Estimates, from a fitted model

# ML-estimated band gap [electronvolts]; ML-estimated enthalpy of formation from the elements [eV atom⁻¹]
CsEr2AuSe4 (cesium erbium gold selenide) is 1.67 -1.61
TiSe3Ge is 0.66 -0.84
Ti0.9Ge0.1O2 is 3.23 -3.14
Cmcm Cu0.05K1.95AgSb is 1.33 -0.40
Sr0.8Sn0.2Te (strontium tin telluride) is 1.78 -1.55
Sr2Mn5V3O18 (strontium manganese vanadium oxide) is 1.47 -2.40
Sr4Sb3Se8Cl is 1.38 -1.33
HoCrS2.25O0.75 is 1.25 -2.03
CaSe0.4Te0.6 is 3.62 -2.06
Fm-3m Li2.7As0.1Se0.9 is 3.13 -1.20
AsSBr is 2.40 -0.34
BaCdS4Ge is 3.31 -1.20
ZnSe0.9S0.1 is 2.65 -0.88
Imma CuSnS4Br is 1.22 -0.41
NiF1.9H0.1 is 5.71 -2.17
LiAl0.16Sc0.84Te2 is 1.15 -1.27
HgInGaTeS3 is 2.09 -0.59
Cd3AsS4Br is 2.54 -0.61
KBI4 is 3.54 -0.65
La3SiAgSn3Se13 is 1.59 -1.11
ZrBr4 (zirconium(IV) bromide) is 3.69 -1.58
Nb2Tl3CuS12 (niobium thallium copper sulfide) is 1.23 -0.56
Tl4Cr2O9 (thallium chromium oxide) (Pbam) is 2.05 -1.46
KCa2B3O7 is 5.62 -2.95
Rb0.6K1.4W2O7 (rubidium potassium tungsten oxide) is 3.51 -2.31
SiC0.2Sn0.8 is 0.66 0.15
CsZn2BBr2O3 is 5.95 -1.98
Ce1.9Y0.1IO2 is 1.89 -3.21
Pnna SbAsSe is 0.75 -0.13
P-62c Al2Ag2Bi2S3Br8 is 2.01 -0.84
CuSi0.6Ge0.4O3 is 3.45 -1.92
AlAgSSe is 2.88 -0.82